Values estimated by a neural network for real and hypothetical materials (not calculations):

We ran ML-r2SCAN+rVV10 shifted to the HSE06 gap on Na3GdBr6 (C2) and found that its direct-transition absorption onset at α = 1 × 10⁴ cm⁻¹ is 5.48 eV.